Estimated by a model fitted to DFT

rhombohedral NaLuS2(0001) with a PbFCl-type CaHBr(001) overlayer by ML-r2SCAN+rVV10 => work of separation 0.19 J/m²
cubic Ti2C(110) with a fcc Au(100) overlayer by ML-r2SCAN+rVV10 => work of separation 4.76 J/m²
fluorite ThO2(110) with an orthorhombic Na2S5(110) overlayer by ML-r2SCAN+rVV10 => work of separation 0.61 J/m²
R-3m NaHoS2(10-14) on Pbam PbZrO3(100) by ML-r2SCAN+rVV10 => work of separation 0.83 J/m²
tetragonal Ba2ZnN2(101) with a hexagonal NbAu2(11-20) overlayer by ML-r2SCAN+rVV10 (remark: this method failed a lab check: work of separation) => work of separation 0.93 J/m²
orthorhombic SrGd2O4(001) with a fcc Pt(110) overlayer by ML-r2SCAN+rVV10 (remark: this method failed a lab check: work of separation) => work of separation 1.83 J/m²
rhombohedral CuInO2(01-12) with a trigonal ZrTe2(0001) overlayer by ML-r2SCAN+rVV10 (remark: this method failed a lab check: work of separation) => work of separation 0.51 J/m²
hexagonal Ta2GaC(0001) with a hexagonal LaZn5(0001) overlayer by ML-r2SCAN+rVV10 => work of separation 4.28 J/m²
cubic GaP(110) with a cubic Cu3VS4(110) overlayer by ML-r2SCAN+rVV10 => work of separation 0.97 J/m²
P-3m1 HfS2(0001) on Immm Li2PdO2(001) by ML-r2SCAN+rVV10 => work of separation 0.44 J/m²
Ccce AuSn4(001) on P63/mmc TaS2(0001) by ML-r2SCAN+rVV10 => work of separation 0.86 J/m²
Pm-3m LiTl(110) on Pmmn CuTe(001) by ML-r2SCAN+rVV10 => work of separation 0.7 J/m²
orthorhombic Ag2BaSnS4(100) with a cubic SrF2(111) overlayer by ML-r2SCAN+rVV10 => work of separation 0.42 J/m²
cubic Nb3Al2C(100) with a CsCl-type LiTl(100) overlayer by ML-r2SCAN+rVV10 => work of separation 2.1 J/m²
413 MAX phase AlTi4N3(0001) with a hexagonal BaAg5(0001) overlayer by ML-r2SCAN+rVV10 => work of separation 3.12 J/m²
tetragonal TaP(001) with an orthorhombic NiSi(001) overlayer by ML-r2SCAN+rVV10 => work of separation 4.47 J/m²